Rough figures, taken from calculations and perturbed at random

m-hafnia, S–S defect pair (S_{O}–S_{O})
functional: approximate hybrid DFT (HSE06)
remark: a level of S_O–S_O may be missing
binding energy (positive if they attract) (between neutral defects): 0.67 eV

4H-silicon carbide, C–P defect pair (C_{i}–P_{Si})
functional: approximate hybrid DFT (HSE06)
binding energy (positive if they attract) (between neutral defects): 1.39 eV